Estimates, from a fitted model

# ML-estimated highest zone-center phonon frequency [cm-1]; ML-estimated formation enthalpy [eV/atom]; ML-estimated average atomic volume [Å^3]
TbF2Br (space group R-3m, No. 166): 442 -3.66 18.0
MgRbH3: 1125 -0.35 14.4
Sn6MnSr9CaO24: 758 -2.66 13.6
MoEu3O6Cl3: 720 -2.86 15.8
Pb2TaGdO8: 743 -2.24 13.3
Ge3(AuO3)4: 820 -0.89 14.2
MgKI3 (space group P63/mmc, No. 194): 255 -1.46 37
Sn4Al2Tm2Sr7O21: 784 -3.04 13.0
Zr2Sr3Se7: 261 -1.90 28
Cs3AsBr6 (space group Fm-3m, No. 225): 202 -1.42 40
SnCs5Sb3: 176 -0.56 46
Ho0.1Dy0.9CoO3: 689 -2.65 10.4
K2LiMn(SO)6: 870 -1.46 18.9
ZnSbS: 313 -0.46 23
NiNa2C2: 1745 0.05 16.7
InSb0.8Bi0.2: 175 -0.11 34
Dy3CrCoS7: 394 -1.71 19.6
InRbH8N4 (space group P4/n, No. 85): 3318 -0.28 11.1
InCd3O: 241 -0.42 19.5
PdBaSe2: 220 -1.29 27
Mn2P2O5S: 1051 -2.08 13.9
CuSe2O: 604 -0.29 18.9
CoLi2O2: 710 -1.77 9.5
Ga0.94Sb1.06Se0.015: 229 -0.21 29